Output of a DFT surrogate for possibly hypothetical materials (not simulated directly).

With ML-r²SCAN, we obtain for amorphous Sb57Te29Se14 (remark: a learned potential made the glass) a static dielectric constant of 41.8.
Calculations on a-B0.65Al0.35O1.05N0.3 with ML-r²SCAN (remark: a learned potential made the glass) yield a static dielectric constant of 5.64.
Calculations on a-SiO2-ZrO2-B2O3 (molar ratio 80.8:15.5:3.6) with ML-r²SCAN (remark: a learned potential made the glass) yield a static dielectric constant of 4.94.
With ML-r²SCAN, we obtain for amorphous La50Ta32Nb18 oxide (remark: a learned potential made the glass) a static dielectric constant of 21.6.
With ML-r²SCAN, we obtain for amorphous Zn56Ge26Ga18 oxide (remark: a learned potential made the glass) a static dielectric constant of 11.2.
Calculations on amorphous Ge32Ta27S41 with ML-r²SCAN (remark: a learned potential made the glass) yield a static dielectric constant of 18.6.
Calculations on a-Hf85H15 (mass density 2.246 g cm⁻³) with ML-r²SCAN (remark: a learned potential made the glass) yield a static dielectric constant of 16.4.
With ML-r²SCAN, we obtain for amorphous Si57Ca43 oxynitride with 12% N (remark: a learned potential made the glass) a static dielectric constant of 8.8.
Calculations on a-Se61As29Sn10 with ML-r²SCAN (remark: a learned potential made the glass) yield a static dielectric constant of 12.9.
Calculations on a-In2O3-GeO2-P2O5 (molar ratio 52.4:38.7:8.9) with ML-r²SCAN (remark: a learned potential made the glass) yield a static dielectric constant of 12.7.
With ML-r²SCAN, we obtain for amorphous Al56Y26Zr18 oxide (remark: a learned potential made the glass) a static dielectric constant of 13.9.
Calculations on a-SiO2-P2O5-Al2O3-HfO2 (molar ratio 77.6:11.2:6.5:4.7) with ML-r²SCAN (remark: a learned potential made the glass) yield a static dielectric constant of 4.32.
With ML-r²SCAN, we obtain for a-TiO2-Al2O3 (molar ratio 78:22) (remark: a learned potential made the glass) a static dielectric constant of 20.9.
With ML-r²SCAN, we obtain for a-Ta2O5-TiO2-ZrO2 (molar ratio 27.4:52.2:20.4) (remark: a learned potential made the glass) a static dielectric constant of 23.3.
Calculations on a-SiO2-SrO-HfO2 (molar ratio 54:30:16) with ML-r²SCAN (remark: a learned potential made the glass) yield a static dielectric constant of 8.7.
With ML-r²SCAN, we obtain for a-Si0.41Al0.39B0.2O1.16N0.37 (remark: a learned potential made the glass) a static dielectric constant of 6.28.
With ML-r²SCAN, we obtain for a-La0.62Hf0.24Al0.14O0.68N0.63 (remark: a learned potential made the glass) a static dielectric constant of 25.0.
Calculations on amorphous B78Y22 oxide with ML-r²SCAN (remark: a learned potential made the glass) yield a static dielectric constant of 7.10.
With ML-r²SCAN, we obtain for a-Ge0.74Hf0.11Al0.08Ta0.07O0.9N0.73 (remark: a learned potential made the glass) a static dielectric constant of 12.0.
With ML-r²SCAN, we obtain for a-Si55Se39As6 (remark: a learned potential made the glass) a static dielectric constant of 9.1.
Calculations on a-SnO2-ZrO2-Al2O3 (molar ratio 42.4:40:17.6) with ML-r²SCAN (remark: a learned potential made the glass) yield a static dielectric constant of 15.4.
With ML-r²SCAN, we obtain for a-Ta42Ge30S28 (remark: a learned potential made the glass) a static dielectric constant of 18.9.
With ML-r²SCAN, we obtain for a-Ga2O3-MgO (molar ratio 96.1:3.9) (remark: a learned potential made the glass) a static dielectric constant of 11.2.
Calculations on amorphous Si96Ca4 oxynitride with 80% N with ML-r²SCAN (remark: a learned potential made the glass) yield a static dielectric constant of 8.1.